Surrogate-model predictions

{"formula": "FeNi(101) on top of A15 W(110)", "xc": "surrogate r2SCAN+rVV10", "work of separation [J/m²]": 4.6}
{"formula": "CuSe2(010) on top of FeP2(010)", "xc": "surrogate r2SCAN+rVV10", "remark": "this method failed a lab check: work of separation", "work of separation [J/m²]": 1.4}
{"formula": "NbGa3(001) on top of MoSi2(001)", "xc": "surrogate r2SCAN+rVV10", "work of separation [J/m²]": 3.1}
{"formula": "Sr2Ta2O7(010) on top of ZrGeTe4(010)", "xc": "surrogate r2SCAN+rVV10", "work of separation [J/m²]": 0.2}
{"formula": "P43212 ZnP2(001) on Pnma SrCaSn(100)", "xc": "surrogate r2SCAN+rVV10", "work of separation [J/m²]": 1.1}
{"formula": "TiTe2(0001) on top of LaPt2(100)", "xc": "surrogate r2SCAN+rVV10", "work of separation [J/m²]": 1.4}
{"formula": "AgAlTe2(110) on top of Te(10-10)", "xc": "surrogate r2SCAN+rVV10", "work of separation [J/m²]": 0.4}
{"formula": "TaSi2(0001) on top of ScB2(10-11)", "xc": "surrogate r2SCAN+rVV10", "work of separation [J/m²]": 3.4}
{"formula": "Cmcm Pd3S(110) on Immm CsS(011)", "xc": "surrogate r2SCAN+rVV10", "remark": "this method failed a lab check: work of separation", "work of separation [J/m²]": 0.8}
{"formula": "RuO2(110) on top of SrSn(010)", "xc": "surrogate r2SCAN+rVV10", "work of separation [J/m²]": 1.9}
{"formula": "TaON(100) on top of PbTe(100)", "xc": "surrogate r2SCAN+rVV10", "work of separation [J/m²]": 0.5}
{"formula": "Im-3m W(110) on R-3m NaInSe2(10-14)", "xc": "surrogate r2SCAN+rVV10", "remark": "this method failed a lab check: work of separation", "work of separation [J/m²]": 1.9}